Estimated by a model fitted to DFT

Compound; Space group; System; Method; Remark; Result
monoclinic HfO2; P21/c; Ba_Hf substitution paired with interstitial C; estimated HSE06; shallow levels aren't counted; depth of the -3/-4 level below the CBM 1.42 eV
3C-SiC; F-43m; Mo at a Si site beside substitutional Ga on the C sublattice; estimated HSE06; shallow levels aren't counted; +1/0 thermodynamic level below the CBM 0.72 eV
α-quartz SiO2; P3221; complex of sulfur substituting for oxygen and a F_i interstitial; estimated HSE06; shallow levels aren't counted; charge transition level (+2/+1) below the conduction band minimum 7.35 eV
C-type Sc2O3; -; Sr-on-Sc substitution paired with the Si-on-O substitution at nearest-neighbour distance; ML-predicted HSE06; shallow levels aren't counted; charge transition level (+1/-1) below the conduction band minimum 2.36 eV
Hf0.5Zr0.5O2 in hafnia's polar orthorhombic form, with Hf and Zr in alternate (001) planes; -; nearest-neighbor pair of a Fe_i interstitial and an extra, interstitial Be atom; estimated HSE06; shallow levels aren't counted; energy of the -2/-4 transition below the conduction band bottom 0.09 eV
rutile SnO2; -; single Al atom replacing Sn as a nearest neighbour of an extra Cr atom between lattice sites; estimated HSE06; shallow levels aren't counted; ε(+1/0) measured down from the conduction band edge 0.02 eV
wurtzite GaN; -; complex of a Nb atom occupying a Ga site and a Cl interstitial; surrogate HSE06; shallow levels aren't counted; distance of the +1/0 level below the conduction band 0.73 eV
silicon; -; vacant Si site beside a K atom occupying a Si site; estimated HSE06; shallow levels aren't counted; depth of the 0/-1 level below the CBM 0.4 eV
zinc-blende GaAs; -; N on As's site next to interstitial Cl; estimated HSE06; shallow levels aren't counted; ε(0/-1) measured down from the conduction band edge 0.56 eV
β-Ga2O3; -; W on the Ga site beside Si in place of one Ga atom; ML-predicted HSE06; shallow levels aren't counted; +2/+1 thermodynamic level below the CBM 0.94 eV